Surrogate-model predictions

At the estimated r2SCAN+rVV10 level, Dy(10-10) [P63/mmc] on top of AlN(11-20) [P63mc] (remark: this method failed a lab check: work of separation) shows a work of separation of 2.38 J/m².
At the estimated r2SCAN+rVV10 level, P63/mmc Ti2InN(0001) on Fm-3m CaTe(100) (remark: this method failed a lab check: work of separation) shows a work of separation of 1.4 J/m².
According to estimated r2SCAN+rVV10, Mo2N(101) [I41/amd] on top of GaSb(100) [F-43m] (remark: this method failed a lab check: work of separation) has a work of separation of 3.32 J/m².
At the estimated r2SCAN+rVV10 level, Pd(111) [Fm-3m] on top of ZnF2(101) [P42/mnm] (remark: this method failed a lab check: work of separation) shows a work of separation of 0.84 J/m².
At the estimated r2SCAN+rVV10 level, Zr3Si(100) [P42/n] on top of ZrC(100) [Fm-3m] shows a work of separation of 2.71 J/m².
At the estimated r2SCAN+rVV10 level, PdCoO2(0001) [R-3m] on top of RbYS2(0001) [R-3m] (remark: this method failed a lab check: work of separation) shows a work of separation of 1 J/m².
According to estimated r2SCAN+rVV10, P4/mmm TiAlN2(001) [rock salt (100)] on P6/mmm YB2(10-10) has a work of separation of 3.43 J/m².
At the estimated r2SCAN+rVV10 level, Im-3m Mo(111) on I41/a CaZnF4(001) (remark: this method failed a lab check: work of separation) shows a work of separation of 1.23 J/m².
At the estimated r2SCAN+rVV10 level, RuAl(110) on TaN(110) (rock salt structure) (remark: this method has passed no lab check, and failed one on pairs that react) shows a work of separation of 4.24 J/m².
According to estimated r2SCAN+rVV10, Cmcm NbB(010) on P63/mmc Ta4AlC3(0001) has a work of separation of 4.77 J/m².
According to estimated r2SCAN+rVV10, Ho(10-10) [P63/mmc] on top of Na3AgO2(001) [Ibam] (remark: this method failed a lab check: work of separation) has a work of separation of 2.29 J/m².
At the estimated r2SCAN+rVV10 level, YCu5(11-21) [P6/mmm] on top of SnO2(100) [P42/mnm] (remark: this method failed a lab check: work of separation) shows a work of separation of 2.38 J/m².
At the estimated r2SCAN+rVV10 level, P21/m HfTe3(001) on Fm-3m NaI(100) (remark: this method failed a lab check: work of separation) shows a work of separation of 0.21 J/m².
At the estimated r2SCAN+rVV10 level, Pt(111) [Fm-3m] on top of CuAl(001) [C2/m] shows a work of separation of 4.23 J/m².
At the estimated r2SCAN+rVV10 level, Ibam Ti6Ge5(011) on I4/mmm VNi3(112) shows a work of separation of 3.84 J/m².
At the estimated r2SCAN+rVV10 level, Fd-3m LuIr2(110) on F-43m TiPtGe(110) (remark: this method failed a lab check: work of separation) shows a work of separation of 4.06 J/m².
At the estimated r2SCAN+rVV10 level, W(111) [Pm-3n] on top of Pd3P2S8(0001) [P-3m1] (remark: this method failed a lab check: work of separation) shows a work of separation of 2.88 J/m².
According to estimated r2SCAN+rVV10, Fm-3m PbF2(110) on P-4m2 AlGaAs2(001) [zincblende (100)] has a work of separation of 0.47 J/m².
At the estimated r2SCAN+rVV10 level, Ir4Si5(100) [P21/m] on top of SnF3(111) [Fm-3m] (remark: this method failed a lab check: work of separation) shows a work of separation of 1.2 J/m².
According to estimated r2SCAN+rVV10, TbHg(100) [Pm-3m] on top of Zr3GeO8(001) [I-42m] (remark: this method failed a lab check: work of separation) has a work of separation of 3.38 J/m².
According to estimated r2SCAN+rVV10, In(101) [I4/mmm] on top of V3Ge(111) [Pm-3n] has a work of separation of 2.79 J/m².
At the estimated r2SCAN+rVV10 level, Pm-3m Pd3Sn(110) on P-42m AgIn5Se8(001) (remark: this method failed a lab check: work of separation) shows a work of separation of 1.45 J/m².
According to estimated r2SCAN+rVV10, P6/mmm NbAu2(11-20) on Fm-3m Ca(100) has a work of separation of 2.47 J/m².
At the estimated r2SCAN+rVV10 level, ScRh3(100) [Pm-3m] on top of Au(100) [Fm-3m] shows a work of separation of 3.52 J/m².